Within ML-SCAN, Na<sub>21</sub>Zr<sub>3</sub>Sc<sub>8</sub>As<sub>14</sub>N<sub>5</sub> (R3m, rhombohedral) is found to have a crystal density of 3.35 g/cm^3.
Within ML-r2SCAN, Ca<sub>3</sub>Pd<sub>4</sub>Al<sub>4</sub> (Immm, orthorhombic) is found to have an absorption cross section per particle volume (C<sub>abs</sub>/V) for a small sphere immersed in water, 700 to 1350 nm of 4.99 μm²/μm³.
Within ML-r2SCAN, Na<sub>2</sub>Fe(NH<sub>2</sub>)<sub>4</sub> (P2<sub>1</sub>/c, monoclinic) is found to have an estimated derivative of the smallest direct gap with respect to ln V of -2.87 eV.
La2Ta3GaAl4 (P3) was studied in ML-r2SCAN, where its imaginary part of the interband dielectric function at 3 eV equals 15.0.
Within ML-r²SCAN with spin–orbit coupling, Mg2InGaTe5 (Cmc21) is found to have a spin-splitting coefficient α<sub>CB</sub> of 0.3771 eV Å.
Sr<sub>3</sub>NiO<sub>4</sub> (R-3c, rhombohedral) was studied in ML-r²SCAN+U, where its electron effective mass along [001] equals 11.4 m_0.
Sc<sub>2</sub>Ni<sub>2</sub>Rh (R-3m, rhombohedral) was studied in ML-r²SCAN+rVV10, where its spin polarisation of the current equals 4 %.
VGa (P4/mmm, tetragonal) was studied in ML-r2SCAN, where its 633 nm reflectance equals 49.8 %.